- film of hexagonal Ti2AlN(0001) on monoclinic Cu2SiS3(010): ML-r²SCAN+rVV10 with HSE06 band edges (remark: this method failed a lab check) electron barrier height 1.08 eV
- film of cubic RuAl(110) on cubic ZnSe(110): ML-r²SCAN+rVV10 with HSE06 band edges (remark: this method failed a lab check) electron barrier height 0.56 eV
- film of hexagonal YGa2(0001) on tetragonal RbAlF4(001): ML-r²SCAN+rVV10 with HSE06 band edges (remark: this method failed a lab check) electron barrier height 3.67 eV
- film of cubic Ag(111) on orthorhombic Cs2Se3(010): ML-r²SCAN+rVV10 with HSE06 band edges (remark: this method failed a lab check) electron barrier height 0.39 eV
- film of orthorhombic NiSb2(010) on orthorhombic Zn2PN3(100): ML-r²SCAN+rVV10 with HSE06 band edges (remark: this method failed a lab check) electron barrier height 2.50 eV
- film of orthorhombic Pd3S(001) on tetragonal CaZnF4(112): ML-r²SCAN+rVV10 with HSE06 band edges (remark: this method failed a lab check) electron barrier height 2.64 eV
- film of orthorhombic PdSi(111) on cubic RuS2(100): ML-r²SCAN+rVV10 with HSE06 band edges (remark: this method failed a lab check) electron barrier height 0.21 eV
- film of cubic Ag(110) on trigonal Ba5Ta4O15(0001): ML-r²SCAN+rVV10 with HSE06 band edges (remark: this method failed a lab check) electron barrier height 0.71 eV
- film of cubic Al(111) on monoclinic LaTaO4(100), fit 3: ML-r²SCAN+rVV10 with HSE06 band edges (remark: this method failed a lab check) electron barrier height 0.38 eV
- film of tetragonal TiAlN2(001) [rock salt (100)] on monoclinic BaBiO3(111): ML-r²SCAN+rVV10 with HSE06 band edges (remark: this method failed a lab check) electron barrier height -0.24 eV
- film of hexagonal C(0001) on rhombohedral CaSnO3(0001): ML-r²SCAN+rVV10 with HSE06 band edges (remark: this method failed a lab check) electron barrier height 3.48 eV
- Cmc21 MoP2(010) on Fm-3m CaO(100): ML-r²SCAN+rVV10 with HSE06 band edges (remark: this method failed a lab check) electron barrier height 4.12 eV
- film of tetragonal Pt2Si(112) on tetragonal GeO2(110), fit 2: ML-r²SCAN+rVV10 with HSE06 band edges (remark: this method failed a lab check) electron barrier height 0.56 eV
- film of monoclinic CuAl(001) on orthorhombic CaPtO3(011): ML-r²SCAN+rVV10 with HSE06 band edges (remark: this method failed a lab check) electron barrier height 1.50 eV
- film of hexagonal NbGe2(0001) on rhombohedral NaNO3(0001): ML-r²SCAN+rVV10 with HSE06 band edges (remark: this method failed a lab check) electron barrier height 1.28 eV
- film of orthorhombic Mo2C(101) on cubic TlCl(100): ML-r²SCAN+rVV10 with HSE06 band edges (remark: this method failed a lab check) electron barrier height 0.07 eV
- film of orthorhombic VB(010) on hexagonal YSF(0001): ML-r²SCAN+rVV10 with HSE06 band edges (remark: this method failed a lab check) electron barrier height 0.64 eV
- I4/mcm V5Si3(101) on F-43m CuI(110): ML-r²SCAN+rVV10 with HSE06 band edges (remark: this method failed a lab check) electron barrier height 1.28 eV
- film of hexagonal NbAu2(11-20) on cubic BaZrO3(110): ML-r²SCAN+rVV10 with HSE06 band edges (remark: this method failed a lab check) electron barrier height 0.86 eV
- film of tetragonal In(001) on tetragonal AgInSe2(110): ML-r²SCAN+rVV10 with HSE06 band edges (remark: this method failed a lab check) electron barrier height -0.14 eV
- film of trigonal NiTe2(0001) on monoclinic LaNbO4(110): ML-r²SCAN+rVV10 with HSE06 band edges (remark: this method failed a lab check) electron barrier height 3.71 eV
- film of tetragonal Sn(110) on orthorhombic SrY2O4(001): ML-r²SCAN+rVV10 with HSE06 band edges (remark: this method failed a lab check) electron barrier height 1.94 eV
- Fm-3m TiN(100) on Fm-3m CaSe(100): ML-r²SCAN+rVV10 with HSE06 band edges (remark: this method failed a lab check) electron barrier height 0.60 eV
- film of orthorhombic ZrSi2(010) on cubic CsCl(110): ML-r²SCAN+rVV10 with HSE06 band edges (remark: this method failed a lab check) electron barrier height 1.62 eV